# Learned estimates of DFT results for materials that may not exist

| Crystal | Method | Remark | Hole barrier [eV] |
|---|---|---|---|
| RuAl in contact with Si(100), with Ag segregation | ML-r²SCAN with HSE06 band edges | this method failed a lab check | 0.50 |
| Rh2P in contact with GaN(0001) | ML-r²SCAN with HSE06 band edges | this method failed a lab check | 2.22 |
| ScNi in contact with 4H-SiC(000-1) | ML-r²SCAN with HSE06 band edges | this method failed a lab check | 1.80 |
| Y2Au in contact with AlGaN2(0001) | ML-r²SCAN with HSE06 band edges | this method failed a lab check | 2.91 |